Read every value below as a machine-learned estimate of what the stated method would give, not as a calculation or measurement. Some random noise has been added.

Modelling the nearest-neighbour pair of the Au-on-Si substitution and Li on the Si sublattice in Si with ML-HSE06, one finds that the neutral binding energy (referenced to the two isolated neutral defects, positive if pairing is favoured) is 1.6 eV.
In the case of Si with the Mn interstitial sitting right next to the Ba_Si substitutional defect, the binding energy (neutral pair relative to its separate neutral parts, positive if bound) from ML-HSE06 is about 2.40 eV.
Checked the ML-HSE06 total binding energy (neutral cluster relative to all its separate neutral parts, positive if bound) for a vacancy whose nearest neighbours include two Ga and two P in germanium and got 3.8 eV.
With exchange and correlation described by ML-HSE06, the interstitial binding energy (relative to the existing neutral cluster and a distant neutral interstitial, positive if bound) for an interstitial Ta atom trapped by a complex of one vacancy and two Be on adjoining lattice sites in Ge is about 3.48 eV.
Modelling a complex of an extra F atom between lattice sites and Ti at an interstitial site at nearest-neighbour separation in germanium with ML-HSE06, one finds that the binding energy (drop in energy from two distant neutral defects to one neutral pair) is 1.9 eV.
In the case of silicon containing a single Hf interstitial attached to the Al4V complex, the neutral-interstitial binding energy from ML-HSE06 is about 1.36 eV.
In the case of substitutional Co on the Ge site immediately neighbouring Zr at a site normally held by Si in SiGe, ordered as zinc blende (the real alloy is random), the binding energy (separated minus paired, all defects neutral) from ML-HSE06 is about 1.4 eV.
Next is a pair of adjacent defects in silicon comprising a substitutional C atom and one Te atom in place of a host Si atom, where ML-HSE06 puts the defect-pair binding energy (all species neutral, positive for attraction) at about 0.5 eV.
Turning to germanium with interstitial Fe sitting right next to substitutional Ru (remark: all defects neutral), the ML-HSE06 defect-defect binding energy amounts to 1.42 eV.
According to ML-HSE06, the total binding energy (energy released on assembling the neutral cluster from isolated neutral defects) for the In3BV cluster in germanium equals 2.9 eV.
Modelling substitutional W on the Si site next to Al occupying one Ge site in SiGe with ML-HSE06, one finds that the defect binding energy (pair and separate parts all uncharged, positive means bound) is about -0.2 eV.
In the ML-HSE06 description of germanium containing the O_i defect attached to a complex of one vacancy and one In on adjoining lattice sites, the incremental binding energy (separate cluster and interstitial minus the combined complex, all neutral) is 2.02 eV.
The table lists the ML-HSE06 neutral-pair binding energy for the nearest-neighbour pair of Hf on the Si sublattice and the Ni_Si substitutional defect in silicon as about 1.6 eV.
The ML-HSE06 data give the pair binding strength (energy by which the neutral pair lies below its separate neutral constituents) for a complex of substitutional Pd on the Si site and a substitutional Ti atom at nearest-neighbour separation in Si as 1.8 eV.
The total binding energy (neutral cluster relative to all its separate neutral parts, positive if bound) that ML-HSE06 assigns to the CAs2V complex in Si (Fd-3m) is 4.0 eV.
For a system consisting of an interstitial Al atom trapped by a vacancy whose nearest neighbours include three Ga in Ge, the ML-HSE06 incremental binding energy (separate cluster and interstitial minus the combined complex, all neutral) is 4.0 eV.
